These calculated values have been blurred a little, so none is exact.

Property: electron barrier from the lower sheet into the upper; system: ZrSeS/HfSSe bilayer; approximate r²SCAN+rVV10 with HSE06 band edges value: about 0.42 eV.
Checked the approximate r²SCAN+rVV10 with HSE06 band edges electron barrier from the lower sheet into the upper for BiTeBr on MoTe2 (remark: unreliable, as it has next to no gap) and got about -1.88 eV.
Checked the approximate r²SCAN+rVV10 with HSE06 band edges electron barrier from the lower sheet into the upper for BiOCl/MoSi2N4 bilayer and got about -1.09 eV.
Here the electron barrier from the lower sheet into the upper for MgAl2Se4/SnS bilayer is given by approximate r²SCAN+rVV10 with HSE06 band edges as about 0.23 eV.
Going by approximate r²SCAN+rVV10 with HSE06 band edges, the electron barrier from the lower sheet into the upper for Sb2Te2Se/HfSe2 bilayer should be -0.10 eV.
With approximate r²SCAN+rVV10 with HSE06 band edges, the electron barrier from the lower sheet into the upper for ZrSe2/MoTe2 bilayer is -0.97 eV.
The predicted electron barrier from the lower sheet into the upper for HfNI/In2Se3-tet bilayer, using approximate r²SCAN+rVV10 with HSE06 band edges, is about 0.5 eV.
The approximate r²SCAN+rVV10 with HSE06 band edges functional places the electron barrier from the lower sheet into the upper for PtSTe on Mo0.5W0.5Se2 at -0.1 eV.
